These calculated values have been blurred a little, so none is exact

The vacancy-silicon pair (V_Zr–Si_Hf) in HfO4Zr [Pc, No. 7] (modeled as an ordered alloy) was studied in approximate HSE06 (remark: Si_Hf–v_Zr(0) can rearrange into a lower defect; the host may rearrange around Si_Hf–v_Zr(0); Si_Hf–v_Zr can rearrange into a lower defect; v_Zr(0) can rearrange into a lower defect; the host may rearrange around v_Zr(0); v_Zr can rearrange into a lower defect), where its binding energy (positive if they attract) (between neutral defects) equals 1.06 eV.